According to ML-DFT (r2SCAN), YTlZnCr2O8 (space group Pbcm) has an effective mass of holes of 5 m_0.